A machine-learned model estimated all of the following values to approximate the stated functional; they are not calculations or measurements. Some random noise has been added.

The table lists the ML-estimated r2SCAN best-site segregation energy (interface minus semiconductor interior) for a single Ta interstitial at the Si(001) face beneath a layer of amorphous Y0.8Sr0.2O1.4 (remark: an idealized interface; a learned potential made the glass) as 0.1 eV.
Checked the ML-estimated r2SCAN dopant segregation energy (best interface site relative to the semiconductor interior, negative if the interface is preferred) for Sn occupying one Si site at the Si(001) face beneath a layer of amorphous La0.8Si0.2O1.6 (remark: an idealized interface; a learned potential made the glass) and got 0.1 eV.
With exchange and correlation described by ML-estimated r2SCAN, the segregation energy per atom (most stable interface position minus a position inside the semiconductor) for Te at a site normally held by Si at the Si(110) face beneath a layer of CoSi2 (fluorite type) (remark: an idealized interface) is -1.7 eV.
Within the ML-estimated r2SCAN approximation, the segregation energy (dopant energy at the best interface site minus that inside the semiconductor) for a substitutional N atom at the junction of TiPt3 and Si(110) (remark: an idealized interface) takes the value about -2.7 eV.
Based on ML-estimated r2SCAN, the dopant segregation energy (positive if the dopant prefers the semiconductor interior to every interface site) for an extra Mn atom between lattice sites at the interface of Si(110) with an overlayer of VGe2 (remark: an idealized interface) is estimated at -2.0 eV.
Modelling the CaSi/Ge(001) interface with a substitutional Sn atom (remark: an idealized interface) with ML-estimated r2SCAN, one finds that the segregation energy (final minus initial energy as the dopant leaves the semiconductor interior for the best interface site) is -0.5 eV.
For a system consisting of the C_i defect at the interface of Si(001) with an overlayer of Zr3In (remark: an idealized interface), the ML-estimated r2SCAN segregation energy per atom (most stable interface position minus a position inside the semiconductor) is -2.9 eV.
[ML-estimated r2SCAN] The minimum segregation energy (interface minus semiconductor interior, at the most favourable site) for interstitial Nb sitting between the Ir film and the Si(110) surface (remark: an idealized interface) is -2.5 eV.
The dopant segregation energy (best interface site relative to the semiconductor interior, negative if the interface is preferred) that ML-estimated r2SCAN assigns to the Ge_Si substitutional defect at the boundary between Si(001) and a film of YGa6 (remark: an idealized interface) is -0.27 eV.
[ML-estimated r2SCAN] The dopant segregation energy for an interstitial vanadium atom in the interfacial region of HfIr3/Si(001) (remark: an idealized interface) is about -2.8 eV.
For AuGa on Ge(110) with In at a site normally held by Ge at the interface (remark: an idealized interface), the ML-estimated r2SCAN dopant segregation energy (positive if the dopant prefers the semiconductor interior to every interface site) is about -0.2 eV.
Entry for the Be/Si(110) interface with Sb occupying one Si site (remark: an idealized interface): ML-estimated r2SCAN segregation energy (energy change on moving the dopant from inside the semiconductor to its most stable interface site) = about -0.4 eV.
System: the Ti interstitial placed at the Ti5Sn3-on-Si(111) interface (remark: an idealized interface); functional: ML-estimated r2SCAN; interfacial dopant segregation energy: about -2.8 eV.
Result for a single Zr interstitial at the plane of contact between WB2 and Si(111) (remark: an idealized interface), ML-estimated r2SCAN level, segregation energy per atom (most stable interface position minus a position inside the semiconductor): about -4.0 eV.
When a substitutional In atom at an interface site in the Y3Si5/Ge(111) stack (remark: an idealized interface) is treated with ML-estimated r2SCAN, the bulk-to-interface segregation energy is about -0.32 eV.
Checked the ML-estimated r2SCAN best-site segregation energy (interface minus semiconductor interior) for B at a site normally held by Ge at the junction of VNi3 and Ge(110) (remark: an idealized interface) and got -0.31 eV.
